# Approximate values from a learned model for known or invented materials (not calculations)

ML-r2SCAN with HSE06 band edges run on ScAs on GaN(000-1) (remark: this method failed a lab check) finished: n-type barrier height = 0.48 eV
ML-r2SCAN+rVV10 run on Sn(100) on TiSi(001) (FeB structure) (remark: this method failed a lab check) finished: ideal work of separation (W_sep) = 1.63 J m⁻²
ML-r²SCAN run on amorphous Ta45Si29La26 oxynitride with 26% N (remark: a learned potential made the glass) finished: estimated Eg (with band tails) = 2.89 eV
ML-HSE06 + spin-orbit coupling run on In0.5Al0.0625Ga0.4375As/In0.625Al0.375As on InP(001) (remark: this method failed a lab check) finished: valence band offset ΔEv (positive if lower in In0.625Al0.375As) = 0.13 eV
ML-r²SCAN run on Bi8Si14TiRuSe36 [P2, no. 3] finished: ε_elec from r2SCAN = 8.4
ML-r2SCAN+rVV10 run on SrBi2O4 [R-3m, no. 166] finished: estimated band-gap energy = 2.76 eV
ML-r2SCAN with HSE06 band edges run on WSi2/AlGaAs2(110) metal-semiconductor junction (remark: this method failed a lab check) finished: n-type barrier height = 0.85 eV
an ML model of a dielectric-dependent hybrid + spin-orbit coupling run on β-AlGaO3–β-In0.25Ga1.75O3 heterointerface on a (001) β-Al0.5In0.5GaO3 substrate (remark: this method failed a lab check) finished: valence band offset ΔEv (positive if lower in β-In0.25Ga1.75O3) = -0.05 eV
ML-r2SCAN with HSE06 band edges run on RbK5F6 [C2/m], Rb vacancy (remark: further charges may be stable) finished: charge-state transition level (+1/0) referenced to the VBM = 0.82 eV
ML-r²SCAN run on CoZr6N4 [Cmcm, no. 63], neutral missing nitrogen atom, N-rich finished: E_f = 3.73 eV
ML-r²SCAN run on non-crystalline Zr78Zn22 (remark: a learned potential made the glass) finished: formation energy = -0.02 eV/atom
ML-r2SCAN+rVV10 run on R-3m LaCuO2(01-12) on an I-4 ZnIn2Te4(100) substrate (remark: this method failed a lab check) finished: separation work = 0.30 J m⁻²